ML estimates (not first-principles results).

[ML-r2SCAN] GePd3 (space group I4/mmm): ħω_p = 3.67 eV
[ML-r2SCAN0] triclinic Na2HPO4·H2O (space group P-1, No. 2): static relative permittivity = 5.35
[ML-HSE06] orthorhombic GeSi2Te4SeS (space group I212121, No. 24), tellurium antisite on the sulfur site (remark: further charges may be stable): (+1/0) donor level above the valence band = 0.08 eV
[ML-r2SCAN] tetragonal ordered ZnTe0.2Se0.8 (space group I-4, No. 82), single Te ↔ Zn site swap, charge: 0: defect formation energy E_form of a closely spaced antisite pair = 5.57 eV
[ML-r2SCANh] monoclinic InB15As8N8 (space group C2, No. 5): formation enthalpy = -0.71 eV atom⁻¹
[ML-r2SCAN] orthorhombic NaIO4 (space group Pnma, No. 62): electron effective mass m* = 0.71 m_e
[ML-PBEsol] cubic NdInVN3 (space group Pm-3m, No. 221): bulk modulus B0 = 182 GPa
[ML-r2SCAN+D3] a-Ge0.15As0.17Te0.55Se0.13 (remark: a learned potential made the glass): formation energy E_f = 0.06 eV atom⁻¹
[ML-r2SCAN] Hg in Rh at 900 K: grain boundary segregation free energy = -0.68 eV
[ML-HSE06] a-Si0.1As0.26S0.64 (remark: a learned potential made the glass): estimated band gap (tail states excluded) = 3.01 eV
[an ML model of a calculation of effective masses (r2SCAN on HSE06's structure, without spin-orbit coupling)] trigonal ZnGeS2 (space group P3m1, No. 156): average hole effective mass = 0.76 m_e
[ML-r2SCAN] Co2RhIr (space group P4/mmm), (111) surface: vacuum work function = 5.07 eV
[ML-HSE06+SOC] In0.4375Ga0.5625As0.625P0.375/Hg0.5Zn0.4375Cd0.0625S on Al0.875Ga0.125As(001) (remark: this method failed a lab check): valence-band edge of the first layer above that of the second layer = 0.89 eV
[ML-r2SCAN+U+rVV10] orthorhombic Ba2Fe6Co2Ni3Cl26(110) surface (space group Pna21, No. 33), from the bulk band edges: ionization energy = 6.79 eV
[an ML model of the study of adsorption in HSE06 (starting from r2SCAN's structures)] tetragonal Cu2SiP2(110) surface (space group I-42d, No. 122): E_ads(H) from HSE06 = -0.34 eV
[ML-r2SCAN with HSE06's shift] a-As0.08Te0.64S0.28 (remark: a learned potential made the glass; this method failed a lab check): estimated Tauc band gap = 0.62 eV